Here, CoEuO$_{6}$Tb$_{2}$ has an ML-estimated band gap of 1.96 electron volts.